Neural-network predictions (not simulated directly)

ML-r²SCAN shifted to the HSE06 gap run on LaO6P2Y (R3) finished: refractive index at 589 nm = 1.9
ML-r²SCAN+rVV10 shifted to the HSE06 gap run on C2HO2Cl3 (C2/c) finished: refractive index at 589 nm = 1.7
ML-r²SCAN+U shifted to the HSE06 gap run on thortveitite-type manganese pyroarsenate finished: refractive index at 589 nm = 1.8
ML-r²SCAN+U shifted to the HSE06 gap run on CoCs2NpO6 (I4/mmm) finished: refractive index at 589 nm = 2.3
ML-r²SCAN shifted to the HSE06 gap run on Sr2Sc7USn3S21 (Imm2) finished: refractive index at 589 nm = 2.6
ML-r²SCAN shifted to the HSE06 gap run on Ba3N8Na16Zn (Cc) finished: refractive index at 589 nm = 2.6
ML-r²SCAN shifted to the HSE06 gap run on KO8RhS2 (P-1) finished: refractive index at 589 nm = 1.8
ML-r²SCAN+rVV10 shifted to the HSE06 gap run on H18Li14O4 (P21) finished: refractive index at 589 nm = 1.6
ML-r²SCAN+rVV10 shifted to the HSE06 gap run on CaO3Sr2 (Fddd) finished: refractive index at 589 nm = 1.9
ML-r²SCAN shifted to the HSE06 gap run on SrReO3 (C2/m) finished: refractive index at 589 nm = 3.1
ML-r²SCAN+rVV10 shifted to the HSE06 gap run on Ba2CaSnSe4 (P2/m) finished: refractive index at 589 nm = 2.8
ML-r²SCAN shifted to the HSE06 gap+SOC run on Bi2MgTiO6 (bismuth magnesium titanate) (P4mm) finished: refractive index at 589 nm = 2.5
ML-r²SCAN+rVV10 shifted to the HSE06 gap run on HfS4Te (P2/m) finished: refractive index at 589 nm = 4.5
ML-r²SCAN shifted to the HSE06 gap+SOC run on Cs2H6LiRh (P-3m1) finished: refractive index at 589 nm = 1.8
ML-r²SCAN shifted to the HSE06 gap run on O19Ta6Th2 (P63/mcm) finished: refractive index at 589 nm = 2.2
ML-r²SCAN shifted to the HSE06 gap+SOC run on SrY2S4 (Cmcm) finished: refractive index at 589 nm = 2.5
ML-r²SCAN shifted to the HSE06 gap run on RbLiGd2O4 (Cmcm) finished: refractive index at 589 nm = 1.9
ML-r²SCAN+rVV10 shifted to the HSE06 gap run on Cs2RuO3 (P-62c) finished: refractive index at 589 nm = 1.9
ML-r²SCAN+rVV10 shifted to the HSE06 gap run on Hf2O7W (P1) finished: refractive index at 589 nm = 2.2
ML-r²SCAN+rVV10 shifted to the HSE06 gap run on C10H10I2Cl4N2O2Os (C2/m) finished: refractive index at 589 nm = 2.1
ML-r²SCAN shifted to the HSE06 gap run on Ba2Sr3O5 (P-3m1) finished: refractive index at 589 nm = 1.9
ML-r²SCAN+U shifted to the HSE06 gap run on Co3FeO12Y4 (I222) finished: refractive index at 589 nm = 2.4
ML-r²SCAN+rVV10 shifted to the HSE06 gap run on Cl6Na2RhTl (R-3) finished: refractive index at 589 nm = 2.0
ML-r²SCAN shifted to the HSE06 gap run on N2RaTh (P63/mmc) finished: refractive index at 589 nm = 3.0